# ML estimates for known or invented materials (not first-principles results)

According to ML-r2SCAN+rVV10, SrTiO$_3$(100) covered by cubic ZnS(111)A (remark: this method failed a lab check) has a separation work of 1.06 J/m2.

At the ML-r2SCAN+rVV10 level, SrCN$_2$(01$\bar{1}$2) covered by ZrS$_3$(001) (remark: this method failed a lab check) shows a separation work of 0.31 J/m2.

At the ML-r2SCAN+rVV10 level, Nb$_3$B$_2$(100) covered by YAg(110) (remark: this method failed a lab check) shows a separation work of 3.14 J/m2.

At the ML-r2SCAN+rVV10 level, YF$_3$(010) covered by cubic ZrO$_2$(111) (remark: this method failed a lab check) shows a separation work of 1.11 J/m2.

According to ML-r2SCAN+rVV10, La$_2$TiO$_5$(100) covered by SrN$_2$O$_6$(110) (remark: this method failed a lab check) has a separation work of 0.90 J/m2.

According to ML-r2SCAN+rVV10, ilmenite-type CaSnO$_3$(01$\bar{1}$2) covered by Sn(110) (remark: this method failed a lab check) has a separation work of 0.89 J/m2.

According to ML-r2SCAN+rVV10, ScPtSb(100) covered by Nb(110) (remark: this method failed a lab check) has a separation work of 2.85 J/m2.

According to ML-r2SCAN+rVV10, tetragonal PbO(001) covered by LiOH(001) (remark: this method failed a lab check) has a separation work of 0.24 J/m2.

At the ML-r2SCAN+rVV10 level, Hg$_2$GeSe$_4$(001) covered by Cu(100) (remark: this method failed a lab check) shows a separation work of 1.35 J/m2.

At the ML-r2SCAN+rVV10 level, Sb$_2$Te$_3$(0001) covered by Ti(10$\bar{1}$1) (remark: this method failed a lab check) shows a separation work of 2.43 J/m2.

At the ML-r2SCAN+rVV10 level, MoO$_3$(100) covered by MgH$_2$(100) (remark: this method failed a lab check) shows a separation work of 0.70 J/m2.

At the ML-r2SCAN+rVV10 level, AlAs(110) covered by Sr$_2$Si(100) (remark: this method failed a lab check) shows a separation work of 1.09 J/m2.